Neural-network predictions for known or invented materials:

With ML-r2SCAN, we obtain for Pt4Pd6Mn2Mg (space group Pm, monoclinic) a second-order elastic constant C13 of 139 GPa.

With ML-r2SCAN, we obtain for Mg14ScTeAu (space group C2/m, monoclinic) a second-order elastic constant C12 of 28 GPa.

With ML-r2SCAN shifted to the HSE06 gap, we obtain for HgZnCa6BaS9 (space group C2/m, monoclinic) an estimated energy difference ΔE (absorption onset minus band gap) of 0.266 eV.

With ML-r2SCAN, we obtain for Sc4Mn4Sn7 (space group I4/mmm) a figure of merit ρλ along the optimal transport axis of 27.3 ×10⁻¹⁶ Ω m².

With ML-r2SCAN and r2SCAN+rVV10, we obtain for PbKCsCl6 (space group P312, trigonal) a frequency of the highest polar LO mode of 281 1/cm.

With ML-r2SCAN+rVV10, we obtain for La6TeSe2S3 (space group C2/m, monoclinic) a Fermi-level density of states of 0.465 per eV per atom.

With ML-r2SCAN, we obtain for PtNi2Hf (space group P4/mmm, tetragonal) a second-order elastic constant C13 of 163 GPa.

With ML-HSE06, we obtain for N on O's site in RbNb3O8 (space group Cmcm) (remark: further charges may be stable) an E_CBM - E(−/0) of 2.63 eV.